These calculated values have been blurred a little, so none is exact.

The entry for C migration by the vacancy mechanism in SnO (P4/nmm, tetragonal, on O's site, paired with a vacancy of O, charge 0) records the approximate DFT-HSE06 top of the highest hop in which the guest moves as about 0.75 eV.
The approximate HSE06 with spin–orbit coupling functional places the segregation energy from the bulk for Sb for Si in plane 2 (site 2, with 4 Si as neighbours) at a contact of amorphous Ti0.33Si0.67 on Si, sample 4 at -0.99 eV.
With the approximate DFT-r2SCAN functional, the unrelaxed work of separation for largely disordered LaMo on amorphous ZrO2 with 2 O/nm² between them (remark: a learned potential made the glass) works out to about 4.3 J/m².
The approximate DFT-r2SCAN number for the binding energy (positive if they attract) (F_O(+1) + Sb_Sn(+1) → F_O–Sb_Sn(+2)) of the antimony-fluorine pair (Sb_Sn–F_O) in rutile tin(IV) oxide (#136) is -0.72 eV.
Within approximate DFT-HSE06, the binding energy (positive if they attract) (F_O(+1) + v_O(-1) → F_O–v_O(0)) for the vacancy-fluorine pair (V_O–F_O) in baddeleyite-type hafnium(IV) oxide comes to 0.08 eV.
Note that the approximate DFT-r2SCAN segregation energy (from the interior of In0.5Ga0.5P) for Bi in place of P at the interface of In0.5Al0.5P on In0.5Ga0.5P(001) (0.78×10¹⁴ per cm²) is about -0.06 eV.
The approximate DFT-HSE06 value of the transition level above valence band (+1/-1) for a hydrogen interstitial defect (H_i) in 4H-carborundum is about 1.72 eV.
Evaluating the partition energy (inside Ge less inside Si) for Bi in place of Ge or Si at the interface of Ge on Si(110) (1.59×10¹⁴ per cm²) with approximate DFT-r2SCAN gives about 0.02 eV.
With exchange and correlation described by approximate DFT-HSE06, the binding energy (positive if they attract) (Fermi level at the conduction band's bottom) for the boron-boron pair (B_Be–B_Be) in bromellite (beryllium monoxide) (remark: B_Be–B_Be(-6) has rearranged away from the named sites; some electrons of B_Be–B_Be(-6) may be the host's own; B_Be–B_Be(-6) may not be converged; B_Be(-4) can rearrange into a lower defect; B_Be(-4) may not be converged) is -0.35 eV.
Entry for the nitrogen-nitrogen pair (N_O–N_O) in beta-gallium sesquioxide: approximate DFT-HSE06 binding energy (positive if they attract) (Fermi level at the host's own trapped hole's level) = about -1.24 eV.
